Estimates for ideal, clean interfaces

surrogate r2SCAN+rVV10 run on Fm-3m Ni(111) on I-42d CuAlTe2(001) (remark: this method failed a lab check: work of separation) finished: work of separation = 1.96 J/m²
surrogate r2SCAN+rVV10 run on P-3m1 La2O2S(01-11) on Cmcm AgCuS(010) finished: work of separation = 0.76 J/m²
surrogate r2SCAN+rVV10 run on PtTe2(0001) (P-3m1) deposited on NbB2(0001) (P6/mmm) finished: work of separation = 2.33 J/m²
surrogate r2SCAN+rVV10 run on Bi(0001) (R-3m) deposited on WSi2(110) (I4/mmm) finished: work of separation = 1.52 J/m²